These calculated values have been blurred a little, so none is exact

Task: estimate the approximate HSE06 result for a complex of a Ga vacancy and the O vacancy in beta-Ga2O3 [C2/m] (remark: v_Ga–v_O can rearrange into a lower defect; v_Ga can rearrange into a lower defect).
Answer: complex binding energy, v_Ga(-3) + v_O(+2) → v_Ga–v_O(-1) 3.41 eV